# Neural-network predictions for materials that may not exist

When the orthorhombic calcium zirconate (010)/cubic indium phosphide (100) interface is calculated with ML-r2SCAN+rVV10 with HSE06 band edges, the electron barrier from InP into CaZrO3 is 1.94 eV. We ran ML-r2SCAN on La5Mg16In3Ni2Rh2 (P-1) and found that its total DOS at the Fermi energy is 0.531 per eV per atom. When TiPd2Si (Fm-3m) is calculated with ML-r2SCAN, the imaginary part of the interband dielectric function at 1.25 eV is 21.8. We ran ML-r2SCAN on Co3Y4Si16 (P-6m2) and found that its A^U is 0.153. When Cs2NaBi3(CN)6 (P63/mmc) is calculated with ML-r2SCAN, the vibrational free energy at 100 K is 76.0 meV per atom. When AgFeRhF6 (P312) is calculated with ML-r2SCAN+U, the highest LO phonon frequency at Γ is 526 1/cm. When BaPtB2O8 (P-3) is calculated with ML-r2SCAN, the A^U is 0.87. When SnIr5 (P4/mmm) is calculated with ML-r2SCAN, the magnetisation μ_0M is 0.032 T. When a-C0.7H0.3 (1.896 g/cc) is calculated with ML-r2SCAN+rVV10 (remark: a learned potential made the glass; the potential biases the coordination), the mean coordination number (MCN) is 3.2. We ran ML-r2SCAN on NbYSrBaO6 (P42/n) and found that its formation energy with SOC is -3.38 eV atom⁻¹. We ran ML-r2SCAN+rVV10 and r2SCAN on TlKBr4 (F-43m) and found that its electron-polaron binding energy E_b is 48 meV. We ran ML-r2SCAN with HSE06's shift on amorphous Si88N9O3 at 2.383 g/cm³ (remark: a learned potential made the glass; this method failed a lab check) and found that its RI at 633 nm is 4.04.